ML-r²SCAN gives Al8Cu3Ir21 [P21/c, monoclinic] a CIELAB lightness L* of 82.8.
ML-r²SCAN gives VRh6Sn [P4/mmm] a CIELAB lightness L* of 88.2.
ML-r²SCAN gives W5RhZr2 [Pbam] a CIELAB lightness L* of 80.9.
ML-r²SCAN gives La15GeSb2Pt6 [Cm, monoclinic] a CIELAB lightness L* of 74.1.
ML-r²SCAN gives Pd8Ga [C2/m, monoclinic] a CIELAB lightness L* of 85.1.
ML-r²SCAN gives Fe2CoSn2B2C [Imm2] a CIELAB lightness L* of 76.6.
ML-r²SCAN gives Ba3MgAu4 [Cmcm, orthorhombic] a CIELAB lightness L* of 76.8.
ML-r²SCAN predicts that Ir2CoPt [Fm-3m, cubic] has a CIELAB lightness L* of 89.1.